Q: What does ML-r2SCAN+SOC give for SrPdS2 (strontium palladium sulfide) in Cmcm?
A: The conduction-band spin splitting is 0 meV.

Q: What does ML-r²SCAN give for GeNbN3 in C2/m?
A: The crystal binding energy relative to isolated atoms is 5.4 eV atom⁻¹.

Task: estimate the ML-r²SCAN result for Y2Sc6Zn8GaAu4 in P1.
Answer: root-mean-square Fermi velocity 3.2 ×10⁵ m/s

Q: What does ML-r²SCAN give for CuNpO2(NO3)3 in C2/c?
A: The θD is 196 K.

Task: estimate the ML-r2SCAN+SOC result for Ac2SeOF2 in P-3m1.
Answer: coefficient α of the SOC-induced valence-band spin splitting 0.000 eV Å

Q: What does ML-r²SCAN give for the Co-Ni compound Co2Ni3 in C2/m?
A: The ρ × λ (worst axis) is 9 ×10⁻¹⁶ Ω m².

Task: estimate the ML-r²SCAN result for HfNbP in Pnma.
Answer: elastic stiffness C33 344 GPa

Q: What does ML-r²SCAN give for Sr3GaAlSi2 (strontium gallium aluminum silicide) in Imm2?
A: The K is 47 GPa.

Task: estimate the ML-r²SCAN result for Mg5AuSb4 (magnesium gold antimonide) in P4/mmm.
Answer: minimum plasma frequency 3.3 eV

Q: What does ML-r²SCAN give for the Rh-Mg-In compound Rh6Mg5In in Cmmm?
A: The elastic stiffness C13 is 100 GPa.

Q: What does ML-r²SCAN give for La15NbPd8S6 (lanthanum niobium palladium sulfide) in P-31m?
A: The net magnetic moment μ is 0.00 Bohr magnetons per atom.

Q: What does ML-r²SCAN give for Hf2Fe5Ni5Ge4 in Pmc21?
A: The imaginary part of the dielectric function at 633 nm is 23.

Task: estimate the ML-r²SCAN result for CaTi2N3 in Immm.
Answer: θD 714 K

Q: What does ML-r²SCAN give for the Y-Fe-Cu compound Y8FeCu2 in C2/m?
A: The solar absorptance αs (opaque) is 44 %.

Q: What does ML-r²SCAN give for RaSrMgTeO6 in F-43m?
A: The maximum longitudinal piezoelectric strain constant is 2 pC/N.

Q: What does ML-r2SCAN+rVV10 give for the dimolybdenum carbide (101)–titanium aluminide (101) interface (remark: this method failed a lab check)?
A: The Young–Dupré contact angle is 13 degrees.

Task: estimate the ML-r2SCAN+U result for FeNb3(AsO4)6 in R3.
Answer: elastic stiffness C44 42 GPa

Task: estimate the ML-r2SCAN and r2SCAN+rVV10 result for FrSn2Br5 (francium tin bromide) in I4/mcm.
Answer: highest polar LO phonon frequency 179 cm-1

Q: What does ML-r²SCAN give for the Sr-La-Zn-In compound SrLaZnIn in Amm2?
A: The K is 35 GPa.

Task: estimate the ML-r²SCAN result for Cr9As6Pd3Pt in P-3m1.
Answer: largest on-site spin moment (sphere-integrated) 3.3 μ_B

Q: What does ML-r2SCAN+U give for Ra4Mo2ReSe12 (radium molybdenum rhenium selenide) in Pbam?
A: The max. atomic moment is 1.6 μ_B.

Q: What does ML-r²SCAN give for Y2Ag3Au in Pmmm?
A: The reflectance at 633 nm is 67 %.

Task: estimate the ML-r²SCAN result for Ba2HBr2F in P4/nmm.
Answer: ab-plane effective electron mass 0.5 mₑ

Q: What does ML-r²SCAN give for SrAu4Sn6 in I-42m?
A: The average volume per atom is 26 A^3/atom.

Q: What does ML-r2SCAN+rVV10 give for the Ba-Pd-In compound Ba2PdIn in R3m?
A: The longitudinal sound velocity is 2.1 km/s.

Task: estimate the ML-r2SCAN+rVV10 result for GaMo3N5 in Pna21.
Answer: saturation magnetisation μ_0M_s 0.01 T

Q: What does ML-r²SCAN give for the Nd-Al-Co compound NdAlCo4 in F-43m?
A: The CIELAB lightness is 81.

Task: estimate the ML-HSE result for Rb2PH in Pnma.
Answer: predicted lowest direct energy gap with spin–orbit effects 2.0 eV

Task: estimate the ML-r2SCAN+SOC result for CeInSe3 in Cmc21.
Answer: coefficient α of the SOC-induced valence-band spin splitting 0.140 eV Å

Task: estimate the ML-r2SCAN+rVV10 result for Y4PtN2Te2 in C2/m.
Answer: energy of the next conduction band above the lowest one 0.7 eV

Task: estimate the ML-r2SCAN+rVV10 result for P63/mmc Nb4AlC3 (0001) on top of I-4 trinickel phosphide (110).
Answer: work function difference (film minus the substrate) -0.3 eV

Task: estimate the ML-r2SCAN+rVV10 shifted to the HSE06 gap result for K6NaHfTlCl12 in P21.
Answer: direct optical absorption onset E_onset at 10 μm⁻¹ 5.2 eV